Machine-learning estimates, not calculations

* wurtz-stannite AgCd2GaS4(100)/orthorhombic Ag2GeS3(100) junction: estimated r²SCAN+rVV10 ideal work of separation (W_sep) 0.81 J m-2
* TiSi2(001) [Fddd]/hexagonal TaSi2(0001) junction: estimated r²SCAN+rVV10 ideal work of separation (W_sep) 4.98 J m-2
* perovskite Ti3AlC(100)/A15 Nb3Au(100) junction: estimated r²SCAN+rVV10 ideal work of separation (W_sep) 3.85 J m-2
* fcc Al(100)/cubic SrHg(110) junction: estimated r²SCAN+rVV10 ideal work of separation (W_sep) 1.62 J m-2
* Pnma SrNbO3(010) on Fm-3m NaCl(110): estimated r²SCAN+rVV10 (remark: this method failed a lab check: work of separation) ideal work of separation (W_sep) 0.81 J m-2
* Pnma NiGe(101) on Fm-3m Ir2P(111): estimated r²SCAN+rVV10 ideal work of separation (W_sep) 3.3 J m-2
* hexagonal Ti5Si3(10-10)/cubic CaO(100) junction: estimated r²SCAN+rVV10 (remark: this method failed a lab check: work of separation) ideal work of separation (W_sep) 1.31 J m-2
* P4/nmm Bi2OS2(001) on I-42d ZnSnP2(100): estimated r²SCAN+rVV10 ideal work of separation (W_sep) 0.34 J m-2
* tetragonal BAsO4(100)/cubic KBr(100) junction: estimated r²SCAN+rVV10 ideal work of separation (W_sep) 0.23 J m-2
* Fm-3m Cu(100) on P42/mnm ZnF2(110): estimated r²SCAN+rVV10 (remark: this method failed a lab check: work of separation) ideal work of separation (W_sep) 0.79 J m-2
* orthorhombic NiSi(001)/trigonal CdAs2O6(10-10) junction: estimated r²SCAN+rVV10 (remark: this method failed a lab check: work of separation) ideal work of separation (W_sep) 3.58 J m-2
* P63/mmc La(0001) on I4/mmm WSi2(110): estimated r²SCAN+rVV10 ideal work of separation (W_sep) 2.99 J m-2